formula & space group & method & remark & result \\
\hline
Hf₀.₉₃Bi₀.₀₇O₀.₉₆₂N₀.₆₆₉ glass & - & ML-r²SCAN+rVV10 & a learned potential made the glass & modulus of elasticity in tension 156 GPa \\
Cs₂CdSnTe₄ & Fddd & ML-r²SCAN+rVV10 & - & hole effective mass 1.07 m₀ \\
Cs₂MnP₂O₇ & P2₁ & ML-r²SCAN+U & without LO-TO splitting & highest-frequency Γ mode without LO–TO splitting 1168 cm⁻¹ \\
Rb₂Li₆Nb₃TcI₂₀O₄ & Pnma & ML-HSE06 & - & estimated E_gap 1.34 eV \\